Machine-learning estimates, not calculations

Re(0001)/TiSi$_{2}$(010) [Fddd] interface / surrogate r2SCAN+rVV10 / W$_{sep}$ 4.79 J/m²
Fe$_{3}$C(010)/HfB$_{2}$(11-20) interface / surrogate r2SCAN+rVV10 / W$_{sep}$ 4.08 J/m²
YCo$_{5}$(11-21)/Rh(111) interface / surrogate r2SCAN+rVV10 / W$_{sep}$ 4.32 J/m²
YH$_{2}$(111)/WN(0001) interface / surrogate r2SCAN+rVV10 / W$_{sep}$ 4.4 J/m²
PtSe$_{2}$(0001)/Ta$_{2}$Se$_{3}$(10-1) interface / surrogate r2SCAN+rVV10 / W$_{sep}$ 0.36 J/m²
Ti$_{9}$Se$_{2}$(010)/TbZn(110) interface / surrogate r2SCAN+rVV10 / W$_{sep}$ 2.36 J/m²
Ca$_{2}$SiO$_{4}$(100)/SrY$_{2}$O$_{4}$(001) interface / surrogate r2SCAN+rVV10 / W$_{sep}$ 1.24 J/m²
Mo$_{3}$Ga(110)/LiF(100) interface / surrogate r2SCAN+rVV10 (remark: this method failed a lab check: work of separation) / W$_{sep}$ 0.88 J/m²
R-3m KYS2(10-14) on I4/m Ba2CaWO6(110) / surrogate r2SCAN+rVV10 / W$_{sep}$ 1.27 J/m²
Pm-3m FeCo(110) on P63/mmc PdTe(10-10) / surrogate r2SCAN+rVV10 / W$_{sep}$ 2.16 J/m²
perovskite SrBiO₃ (011)/cubic Rb₂PtCl₆ (111) junction / surrogate r2SCAN+rVV10 / W$_{sep}$ 0.41 J/m²
Fm-3m Co2MnAl(111) on I4/mmm Bi2O2Se(112) / surrogate r2SCAN+rVV10 (remark: this method failed a lab check: work of separation) / W$_{sep}$ 2.3 J/m²
Ag$_{3}$Sn(100)/Hf$_{3}$Al$_{3}$C$_{5}$(0001) interface / surrogate r2SCAN+rVV10 / W$_{sep}$ 2.34 J/m²
Ca(111) on top of ZrN(110) / surrogate r2SCAN+rVV10 (remark: this method has passed no lab check, and failed one on pairs that react) / W$_{sep}$ 2.45 J/m²
Si$_{3}$Ge(110) [diamond structure (100)]/Ba$_{2}$HfS$_{4}$(001) interface / surrogate r2SCAN+rVV10 / W$_{sep}$ 0.84 J/m²
InF$_{3}$(10-14)/KBrO$_{3}$(11-20) interface / surrogate r2SCAN+rVV10 / W$_{sep}$ 0.85 J/m²
Fm-3m ThN(100) on Fm-3m LaTe(100) / surrogate r2SCAN+rVV10 / W$_{sep}$ 1.01 J/m²
SrTl(110)/Ag$_{3}$Sn(100) interface / surrogate r2SCAN+rVV10 / W$_{sep}$ 1.49 J/m²
SrAg$_{5}$(11-21)/AlN(11-20) interface / surrogate r2SCAN+rVV10 (remark: this method failed a lab check: work of separation) / W$_{sep}$ 1.34 J/m²
TaB(001)/NiSi$_{2}$(111) interface / surrogate r2SCAN+rVV10 / W$_{sep}$ 3.31 J/m²
P4/mbm Nb3B2(100) on Fm-3m Co2FeAl(100) / surrogate r2SCAN+rVV10 / W$_{sep}$ 4.91 J/m²
RuO$_{2}$(110)/V$_{3}$S(110) interface / surrogate r2SCAN+rVV10 / W$_{sep}$ 4.17 J/m²
Nb$_{2}$C(201)/MoP$_{2}$(010) interface / surrogate r2SCAN+rVV10 / W$_{sep}$ 3.71 J/m²
TaO$_{2}$(110)/BaWO$_{4}$(101) interface / surrogate r2SCAN+rVV10 (remark: this method failed a lab check: work of separation) / W$_{sep}$ 1.11 J/m²